amorphous S59Nb38Si3 oxide; ML-r²SCAN+rVV10 (remark: a learned potential made the glass); formation energy per atom -2.16 eV/atom
amorphous 49.2Al2O3·43.8SiO2·7La2O3; ML-r²SCAN+rVV10 (remark: a learned potential made the glass); formation energy per atom -3.20 eV/atom
a-Ni77B8N15; ML-r²SCAN (remark: a learned potential made the glass); formation energy per atom 0.07 eV/atom
a-Ge29Sb14Te27Se30; ML-r²SCAN+rVV10 (remark: a learned potential made the glass); formation energy per atom -0.06 eV/atom
a-Al43Sn17As40; ML-r²SCAN+rVV10 (remark: a learned potential made the glass); formation energy per atom -0.30 eV/atom
amorphous Fe94La6 oxide; ML-r²SCAN+rVV10 (remark: a learned potential made the glass); formation energy per atom -2.13 eV/atom
amorphous Ga21Si15Ge9Te55; ML-r²SCAN+rVV10 (remark: a learned potential made the glass); formation energy per atom -0.10 eV/atom
amorphous 39.2B2O3·27.5Na2O·33.3SiO2; ML-r²SCAN+rVV10 (remark: a learned potential made the glass); formation energy per atom -2.57 eV/atom
a-As28Sb38Se34; ML-r²SCAN+rVV10 (remark: a learned potential made the glass); formation energy per atom -0.02 eV/atom
a-As15Sb6Te79; ML-r²SCAN+rVV10 (remark: a learned potential made the glass); formation energy per atom 0.11 eV/atom
amorphous 58.7Nb2O5·41.3SnO2; ML-r²SCAN+rVV10 (remark: a learned potential made the glass); formation energy per atom -2.59 eV/atom
Co52Ni30Y12Si6 metallic glass; ML-r²SCAN (remark: a learned potential made the glass); formation energy per atom -0.07 eV/atom
W60Co22Zr7Si11 metallic glass; ML-r²SCAN (remark: a learned potential made the glass); formation energy per atom 0.18 eV/atom
a-Ga5Se95; ML-r²SCAN+rVV10 (remark: a learned potential made the glass); formation energy per atom 0.02 eV/atom
Ni36W35Ir19B10 metallic glass; ML-r²SCAN (remark: a learned potential made the glass); formation energy per atom 0.06 eV/atom
a-Al0.48Sr0.33W0.19O1.501N0.079; ML-r²SCAN+rVV10 (remark: a learned potential made the glass); formation energy per atom -2.97 eV/atom
a-(In2O3)0.739(GeO2)0.157(WO3)0.104; ML-r²SCAN+rVV10 (remark: a learned potential made the glass); formation energy per atom -1.82 eV/atom
amorphous 78.8SiO2·10.9P2O5·10.3K2O; ML-r²SCAN+rVV10 (remark: a learned potential made the glass); formation energy per atom -2.78 eV/atom
a-Si0.94Ge0.06O0.068N1.288; ML-r²SCAN+rVV10 (remark: a learned potential made the glass); formation energy per atom -1.10 eV/atom
amorphous 35MgO·33TiO2·32SiO2; ML-r²SCAN+rVV10 (remark: a learned potential made the glass); formation energy per atom -3.09 eV/atom
a-Zn18Si22P17Te43; ML-r²SCAN+rVV10 (remark: a learned potential made the glass); formation energy per atom -0.08 eV/atom
a-(MgO)0.889(P2O5)0.111; ML-r²SCAN+rVV10 (remark: a learned potential made the glass); formation energy per atom -2.88 eV/atom
amorphous Ta43Hf35Zr13Nb9 oxide; ML-r²SCAN+rVV10 (remark: a learned potential made the glass); formation energy per atom -3.32 eV/atom
a-Ga36S64; ML-r²SCAN+rVV10 (remark: a learned potential made the glass); formation energy per atom -0.61 eV/atom
amorphous Sn42Zn22W21In15 oxide; ML-r²SCAN+rVV10 (remark: a learned potential made the glass); formation energy per atom -1.86 eV/atom
amorphous 43HfO2·34TiO2·23WO3; ML-r²SCAN+rVV10 (remark: a learned potential made the glass); formation energy per atom -3.16 eV/atom
a-Si0.91La0.09O0.279N1.117; ML-r²SCAN+rVV10 (remark: a learned potential made the glass); formation energy per atom -1.48 eV/atom
a-(Y2O3)0.653(SiO2)0.347; ML-r²SCAN+rVV10 (remark: a learned potential made the glass); formation energy per atom -3.68 eV/atom
a-Sb42Se33S25; ML-r²SCAN+rVV10 (remark: a learned potential made the glass); formation energy per atom -0.19 eV/atom
amorphous 56B2O3·27.5Nb2O5·16.5SrO; ML-r²SCAN+rVV10 (remark: a learned potential made the glass); formation energy per atom -2.69 eV/atom
amorphous Sb37Zn21As30Si12; ML-r²SCAN+rVV10 (remark: a learned potential made the glass); formation energy per atom 0.01 eV/atom
a-Zr53N37H10 (2.889 g/cm3); ML-r²SCAN+rVV10 (remark: a learned potential made the glass); formation energy per atom -1.14 eV/atom